All results below come from a machine-learned surrogate that estimates what the named method would give; none is a calculation or measurement. Some random noise has been added.

The value we adopt for the estimated HSE06 binding energy (positive if they attract) (between neutral defects) of an O interstitial defect adjacent to a Nb interstitial defect in Si is 0.54 eV.
The value we adopt for the estimated HSE06 binding energy (positive if they attract) (between neutral defects) of P at the Si position adjacent to Mn at the Si position (P_Si–Mn_Si) in zinc-blende Si0.5Ge0.5 (ordered alloy phase) is 1.6 eV.
Property: binding energy of the complex for neutral defects (positive means attraction); system: Zr at the Ge position next to the Ge vacancy in zinc-blende SiGe (an ordered alloy); estimated HSE06 value: about 2.9 eV.
Note that the estimated HSE06 trapping energy (energy released when the neutral cluster binds one more neutral interstitial) for a single oxygen interstitial attached to a monovacancy with one Se substituted in its first shell in Si is 2.4 eV.
The estimated HSE06 prediction for the E$_{bind}$ (neutral defects, energy released on pairing) of Ni$_{\mathrm{Ge}}$–Cl$_{\mathrm{i}}$ in germanium (Ge) is 0.9 eV.
Property: complex binding energy (energy released on pairing) for neutral pair from neutral constituents; system: the (V_Ge–S_i) defect complex in diamond-cubic Ge (Fd-3m); estimated HSE06 value: 3.0 eV.
The estimated HSE06 total cluster binding energy for a vacant site bordered by two In and one B in substitutional positions in diamond cubic Si (Fd-3m) (remark: all defects neutral) is 4.0 eV.
Modelling the Sn–Pt complex (Sn_Si–Pt_i) in zinc-blende GeSi (an ordered alloy) with estimated HSE06, one finds that the pairing energy for neutral pair from neutral constituents (positive means attraction) is about 0.5 eV.
The estimated HSE06 result for the binding energy (positive if they attract) (between neutral defects) of Ge on Si's site next to N on Si's site in diamond cubic Si (Fd-3m) is -0.1 eV.
Note on the Li_i defect attached to a cluster of four B substituted next to a vacancy in diamond cubic elemental silicon: incremental binding energy (separate cluster and interstitial minus the combined complex, all neutral) with estimated HSE06 is 1.8 eV.
For a vacancy with one As on neighbouring lattice sites in diamond cubic silicon with one vanadium atom in an interstitial position attached (remark: all defects neutral), we find the estimated HSE06 incremental interstitial binding energy to be 3.3 eV.
In estimated HSE06, the E$_b$ (neutral pair from neutral constituents, energy released on pairing) associated with Ag on the Si site next to Fe on the Si site in zinc-blende SiGe (an ordered alloy) is 0.3 eV.
The estimated HSE06 result for the pairing energy (neutral defects, positive = bound) of the ($\mathrm{La_{Ge}}$–$\mathrm{Al_{Ge}}$) defect complex in germanium is about 0.7 eV.
Estimated total association energy (energy released when the vacancy and all dopants come together, all species neutral) for the vacancy-dopant cluster SiAl3V in diamond-cubic Ge (Fd-3m) (estimated HSE06): about 1.4 eV.
